Estimated by a model fitted to DFT

SrPd<sub>5</sub> (10-10) covered by Rh (100) was studied in ML-predicted r²SCAN+rVV10, where its W<sub>sep</sub> equals 3.64 J m-2. Within ML-predicted r²SCAN+rVV10, LaSF (001) covered by Sr (10-11) (remark: this method failed a lab check: work of separation) is found to have a W<sub>sep</sub> of 0.93 J m-2. Within ML-predicted r²SCAN+rVV10, Au (100) covered by PtAl (111) is found to have a W<sub>sep</sub> of 2.87 J m-2. Within ML-predicted r²SCAN+rVV10, C2/m AlWO4(20-1) on I-42d AgAlSe2(101) is found to have a W<sub>sep</sub> of 0.95 J m-2. Within ML-predicted r²SCAN+rVV10, TbN (100) covered by Fe<sub>2</sub>B (001) (remark: this method failed a lab check: work of separation) is found to have a W<sub>sep</sub> of 3.72 J m-2. Within ML-predicted r²SCAN+rVV10, rhombohedral LaAlO<sub>3</sub> (0001) covered by SnSe (100) (Pnma) is found to have a W<sub>sep</sub> of 0.55 J m-2. Within ML-predicted r²SCAN+rVV10, Na<sub>4</sub>OI<sub>2</sub> (001) covered by LiO (10-12) is found to have a W<sub>sep</sub> of 0.76 J m-2. I4/mcm Zr2Ni(211) on Cmcm TaB(010) was studied in ML-predicted r²SCAN+rVV10, where its W<sub>sep</sub> equals 4.71 J m-2. Within ML-predicted r²SCAN+rVV10, a Ca (001) coating on B-terminated NbB<sub>2</sub> (0001) (remark: this method has passed no lab check, and failed one on pairs that react) is found to have a W<sub>sep</sub> of 3.08 J m-2. Within ML-predicted r²SCAN+rVV10, SrTiO<sub>3</sub> (100) covered by TiAl (110) (remark: this method failed a lab check: work of separation) is found to have a W<sub>sep</sub> of 2.38 J m-2. BaI<sub>2</sub> (001) covered by MgF<sub>2</sub> (100) was studied in ML-predicted r²SCAN+rVV10, where its W<sub>sep</sub> equals 0.39 J m-2. BeO (10-10) covered by Tc (10-10) was studied in ML-predicted r²SCAN+rVV10 (remark: this method failed a lab check: work of separation), where its W<sub>sep</sub> equals 1.99 J m-2.